Surrogate-model predictions

A vacancy of Hf next to interstitial N in monoclinic HfO2 (space group P21/c) was studied in ML-HSE06 (remark: shallow levels aren't counted), where its E(3−/5−) - E_VBM equals 4.25 eV. Within ML-estimated HSE06, the (B_Si–Cuᵢ) defect complex in 3C-silicon carbide (space group F4̄3m, no. 216) is found to have a complex binding energy (energy released on pairing) for neutral pair from neutral constituents of 3.35 eV.